ML-r2SCAN+rVV10 gives Fm-3m ZrO2(111) on P-6m2 MoC(10-11) (remark: this method failed a lab check) a work of separation W_sep of 2.0 J m⁻². ML-r2SCAN gives delafossite KErSe2 a shear modulus μ of 27 GPa. ML-r2SCAN predicts that Ca and Ga on each other's sites in Ca14Ga19 (R-3c) (charge: 0) has a swap energy ΔE_swap for two nearby atoms of 1.7 eV. ML-r2SCAN+rVV10 gives K3Bi2InS6 (R-3m) a formation enthalpy of -1.0 eV per atom.